Subject: Al0.02In0.98P ML-estimated band gap
Hi, the value is 1.22 electron-volts.